Estimates for ideal, clean interfaces

formula  functional  remark  work of separation [J m-2]
FeNi3(100) (Pm-3m) with an InTe(100) (Fm-3m) overlayer  surrogate r²SCAN+rVV10  -  2.06
Zr(10-10) (P6_3/mmc) with a K(110) (Im-3m) overlayer  surrogate r²SCAN+rVV10  -  0.9
Fm-3m Cs2GeF6(111) on Fm-3m Li2O(111)  surrogate r²SCAN+rVV10  -  0.42
P4/nmm InBi(001) on P4/nmm TaMoN(001)  surrogate r²SCAN+rVV10  -  0.91
Cmmm Ta5B6(111) on F-43m TbNiSb(100)  surrogate r²SCAN+rVV10  this method failed a lab check: work of separation  2.95
BaTiO3(010) (Amm2) with a Ca2SnO4(111) (Pbam) overlayer  surrogate r²SCAN+rVV10  -  1.38
Si(111) (Fd-3m) with a BaTiO3(11-20) (R3m) overlayer  surrogate r²SCAN+rVV10  -  1.78
Dy2O2Te(103) (I4/mmm) with a ThO2(110) (Fm-3m) overlayer  surrogate r²SCAN+rVV10  -  1.15
Fm-3m PtSn2(111) on I4/mcm TlSe(100)  surrogate r²SCAN+rVV10  this method failed a lab check: work of separation  0.71
B6O(10-11) (R-3m) with an InPS4(100) (I-4) overlayer  surrogate r²SCAN+rVV10  -  2.08
TiO2(112) (I4_1/amd) with a Li(100) (Im-3m) overlayer  surrogate r²SCAN+rVV10  this method failed a lab check: work of separation  1.53
Mo2C(101)–Ir(111) interface  surrogate r²SCAN+rVV10  this method has passed no lab check, and failed one on pairs that react  4.46
Mo2N(001) (I4_1/amd) with a PtAl(100) (P2_13) overlayer  surrogate r²SCAN+rVV10  -  2.75
Al(111) (Fm-3m) with a TmIn3(100) (Pm-3m) overlayer  surrogate r²SCAN+rVV10  -  1.69
P63/mmc Cd(0001) on Fm-3m Ag(100)  surrogate r²SCAN+rVV10  -  1.62
TaB2(10-12) (P6/mmm) with a NbN(100) (Fm-3m) overlayer  surrogate r²SCAN+rVV10  -  4.02
Fm-3m PmPo(100) on P63/m LaBr3(11-20)  surrogate r²SCAN+rVV10  this method failed a lab check: work of separation  0.59
WB2(0001) (P6_3/mmc) with a TbZn(110) (Pm-3m) overlayer  surrogate r²SCAN+rVV10  -  3.64
Pnma IrSi(010) on P6/mmm YSi2(10-11)  surrogate r²SCAN+rVV10  -  2.76
Sr2Nb5O9(001) (P4/mmm) with a NbPd3(001) (I4/mmm) overlayer  surrogate r²SCAN+rVV10  -  1.92
GdGaO3(001) (Pnma) with a NbRh3(110) (Pm-3m) overlayer  surrogate r²SCAN+rVV10  this method failed a lab check: work of separation  2.72
CoSn(0001) (P6/mmm) with a Mo(110) (Im-3m) overlayer  surrogate r²SCAN+rVV10  -  4.85
YbPd(111) (Pm-3m) with a Fe(110) (Im-3m) overlayer  surrogate r²SCAN+rVV10  -  2.9
Ni3P(100) (I-4) with a Zr(10-11) (P6_3/mmc) overlayer  surrogate r²SCAN+rVV10  -  4.57